Q: What does ML-r²SCAN give for VRuPd4 (space group Cmmm)?
A: The daylight through a 10 nm film is 12 %.

Q: What does ML-r²SCAN give for Ta5Cd2InRh2Au16 (space group P21)?
A: The daylight through a 10 nm film is 22 %.

Task: estimate the ML-r²SCAN result for BiCuO4 (space group C2/m).
Answer: daylight through a 10 nm film 53 %

Task: estimate the ML-r²SCAN result for CrIr5Si8Y6 (space group C2/m).
Answer: daylight through a 10 nm film 29 %

Q: What does ML-r²SCAN give for NPdRhTc4Ti2 (space group I4/mmm)?
A: The daylight through a 10 nm film is 12 %.

Task: estimate the ML-r²SCAN result for AuLu2NZn (space group P21/m).
Answer: daylight through a 10 nm film 41 %

Q: What does ML-r²SCAN give for Al23La6 (space group Fm-3m)?
A: The daylight through a 10 nm film is 15 %.

Task: estimate the ML-r2SCAN+rVV10 result for AuGeTe (space group P3m1).
Answer: daylight through a 10 nm film 15 %

Task: estimate the ML-r²SCAN result for CoIn3Tm10Zn (space group Pnma).
Answer: daylight through a 10 nm film 27 %

Task: estimate the ML-r²SCAN result for Pt4Cu3 (space group C2/m).
Answer: daylight through a 10 nm film 20 %

Q: What does ML-r²SCAN give for Ca3In5Ge4Bi2Pd2Au6 (space group P3m1)?
A: The daylight through a 10 nm film is 23 %.

Task: estimate the ML-r²SCAN result for Co3Fe2IrLa3 (space group C2/m).
Answer: daylight through a 10 nm film 20 %

Task: estimate the ML-r²SCAN result for GaNbRuY (space group F-43m).
Answer: daylight through a 10 nm film 21 %

Q: What does ML-r²SCAN give for MgNbGe (space group I4/mmm)?
A: The daylight through a 10 nm film is 27 %.

Task: estimate the ML-r²SCAN result for In5MoW4 (space group Pmma).
Answer: daylight through a 10 nm film 17 %

Task: estimate the ML-r²SCAN result for Mg2Pd5Au5 (space group C2/m).
Answer: daylight through a 10 nm film 29 %

Task: estimate the ML-r²SCAN result for GeLa2Mn4P3 (space group P-4m2).
Answer: daylight through a 10 nm film 30 %

Q: What does ML-r²SCAN give for Ag3BaIr (space group I4mm)?
A: The daylight through a 10 nm film is 28 %.

Q: What does ML-r²SCAN give for CuNi5Te8 (space group F-43m)?
A: The daylight through a 10 nm film is 33 %.

Task: estimate the ML-r²SCAN result for CuEuSSe (space group P4/nmm).
Answer: daylight through a 10 nm film 81 %

Task: estimate the ML-r²SCAN result for Ga2Rh3 (space group I4/mmm).
Answer: daylight through a 10 nm film 23 %

Task: estimate the ML-r2SCAN+rVV10 result for Ag42Rb5 (space group P-3).
Answer: daylight through a 10 nm film 52 %

Q: What does ML-r²SCAN give for Cl8NSc5 (space group C2/m)?
A: The daylight through a 10 nm film is 68 %.

Q: What does ML-r2SCAN+rVV10 give for CDySc (space group P4/nmm)?
A: The daylight through a 10 nm film is 38 %.

Q: What does ML-r²SCAN give for AlSi6 (space group P-3m1)?
A: The daylight through a 10 nm film is 34 %.

Task: estimate the ML-r²SCAN result for Ga3Rh4Y (space group R-3m).
Answer: daylight through a 10 nm film 24 %

Q: What does ML-r²SCAN give for Ca2Ge4Mg3Ni (space group P-4m2)?
A: The daylight through a 10 nm film is 38 %.

Q: What does ML-r²SCAN give for Rh2Ta (space group Pnma)?
A: The daylight through a 10 nm film is 16 %.

Q: What does ML-r²SCAN give for In2Ir2Mn2TaV (space group P-4m2)?
A: The daylight through a 10 nm film is 23 %.

Task: estimate the ML-r²SCAN result for AuBa2P2Pt4Si (space group C2/c).
Answer: daylight through a 10 nm film 34 %

Q: What does ML-r²SCAN give for Se4SrZr2 (space group P63/mmc)?
A: The daylight through a 10 nm film is 65 %.

Q: What does ML-r²SCAN give for Al2C6Ga4La3 (space group Cmcm)?
A: The daylight through a 10 nm film is 35 %.